Machine-learning estimates, not calculations

film of iron platinum (001) (P4/mmm) on barium tungstate (001) (I41/a)
functional: surrogate r2SCAN+rVV10
remark: this method failed a lab check: work of separation
ideal work of separation (W_sep): 1.2 J/m²

Im-3m Fe(100) on P21/m TaSe3(001)
functional: surrogate r2SCAN+rVV10
ideal work of separation (W_sep): 1.9 J/m²

P63/mmc Lu(10-10) on P63/mmc Dy(10-11)
functional: surrogate r2SCAN+rVV10
ideal work of separation (W_sep): 2.3 J/m²

P-3m1 CaCd2As2(0001) on Pnma CsPbBr3(010)
functional: surrogate r2SCAN+rVV10
ideal work of separation (W_sep): 0.6 J/m²

film of cadmium bromide (0001) (P63mc) on MgAl2C2(0001) (P-3m1)
functional: surrogate r2SCAN+rVV10
ideal work of separation (W_sep): 0.3 J/m²

film of gallium phosphate (10-10) (P3121) on barium orthovanadate (0001) (R-3m)
functional: surrogate r2SCAN+rVV10
ideal work of separation (W_sep): 0.5 J/m²

film of trivanadium silicide (110) (Pm-3n) on zirconium diselenide (0001) (P-3m1)
functional: surrogate r2SCAN+rVV10
remark: this method failed a lab check: work of separation
ideal work of separation (W_sep): 2.3 J/m²

film of Ti3B4(001) (Immm) on Mo3Te4(11-20) (R-3)
functional: surrogate r2SCAN+rVV10
ideal work of separation (W_sep): 2 J/m²

film of tantalum dioxide (100) (P42/mnm) on silver thioarsenate (010) (Pmn21)
functional: surrogate r2SCAN+rVV10
remark: this method failed a lab check: work of separation
ideal work of separation (W_sep): 1 J/m²

film of ditantalum boride (101) (I4/mcm) on dinickel silicide (101) (Pnma)
functional: surrogate r2SCAN+rVV10
ideal work of separation (W_sep): 4.6 J/m²

film of iron diphosphide (101) (Pnnm) on MgAl2Se4(0001) (R-3m)
functional: surrogate r2SCAN+rVV10
ideal work of separation (W_sep): 0.3 J/m²

film of tantalum disulfide (0001) (P63/mmc) on magnesium telluride (10-10) (P63mc)
functional: surrogate r2SCAN+rVV10
remark: this method failed a lab check: work of separation
ideal work of separation (W_sep): 0.4 J/m²

film of YPo(100) (Fm-3m) on nickel carbide (10-14) (R-3c)
functional: surrogate r2SCAN+rVV10
ideal work of separation (W_sep): 2.5 J/m²

film of ThGe(100) (Fm-3m) on lanthanum monoselenide (100) (Fm-3m)
functional: surrogate r2SCAN+rVV10
ideal work of separation (W_sep): 1.9 J/m²

film of gold(100) (Fm-3m) on dinickel boride (211) (I4/mcm)
functional: surrogate r2SCAN+rVV10
ideal work of separation (W_sep): 3 J/m²

Pm-3n W(100) on Fm-3m NbN(100)
functional: surrogate r2SCAN+rVV10
ideal work of separation (W_sep): 3.6 J/m²

film of La2BiO2(103) (I4/mmm) on zirconium disilicide (010) (Cmcm)
functional: surrogate r2SCAN+rVV10
ideal work of separation (W_sep): 1.8 J/m²

film of strontium yttrium oxide (001) (Pnma) on aluminum arsenide (110) (F-43m)
functional: surrogate r2SCAN+rVV10
ideal work of separation (W_sep): 1.1 J/m²

Cmcm TiSi2(001) on Pm-3m ZrRh3(100)
functional: surrogate r2SCAN+rVV10
ideal work of separation (W_sep): 4.9 J/m²

ruthenium(0001) bonded to ditantalum silicide (112) (CuAl2 structure)
functional: surrogate r2SCAN+rVV10
remark: this method has passed no lab check, and failed one on pairs that react
separation work: 5.1 J/m²

film of calcium stannate (10-14) (R-3) on neodymium scandate (100) (Pnma)
functional: surrogate r2SCAN+rVV10
ideal work of separation (W_sep): 2.2 J/m²

osmium(0001) bonded to Al-ended vanadium aluminum carbide (0001) (211 MAX structure)
functional: surrogate r2SCAN+rVV10
remark: this method has passed no lab check, and failed one on pairs that react
separation work: 4.6 J/m²

Pa-3 MgTe2(110) on Pm-3m BaSnO3(110)
functional: surrogate r2SCAN+rVV10
ideal work of separation (W_sep): 1.1 J/m²

film of indium phosphide (111)A (F-43m) on ZnPdF6(0001) (R-3)
functional: surrogate r2SCAN+rVV10
ideal work of separation (W_sep): 2.6 J/m²

P6/mmm LaGa2(10-12) on Fm-3m BaO(100)
functional: surrogate r2SCAN+rVV10
remark: this method failed a lab check: work of separation
ideal work of separation (W_sep): 1 J/m²

film of copper tantalum telluride (100) (P-43m) on Ba2ZrO4(001) (I4/mmm)
functional: surrogate r2SCAN+rVV10
ideal work of separation (W_sep): 0.8 J/m²

film of BaZrN2(001) (P4/nmm) on magnesium oxide (100) (Fm-3m)
functional: surrogate r2SCAN+rVV10
ideal work of separation (W_sep): 0.7 J/m²

film of manganese antimonide (10-10) (P63/mmc) on strontium sulfide (100) (Fm-3m)
functional: surrogate r2SCAN+rVV10
remark: this method failed a lab check: work of separation
ideal work of separation (W_sep): 0.4 J/m²

Pnnm RuSb2(110) on P42/mnm MgF2(110)
functional: surrogate r2SCAN+rVV10
ideal work of separation (W_sep): 0.3 J/m²

Pm-3n V3Sb(110) on P63/mmc Re(0001)
functional: surrogate r2SCAN+rVV10
ideal work of separation (W_sep): 5.6 J/m²

film of Ir4Si5(001) (P21/m) on ruthenium(0001) (P63/mmc)
functional: surrogate r2SCAN+rVV10
ideal work of separation (W_sep): 4.2 J/m²

film of aluminum(100) (Fm-3m) on yttrium disilicide (101) (I41/amd)
functional: surrogate r2SCAN+rVV10
ideal work of separation (W_sep): 1.7 J/m²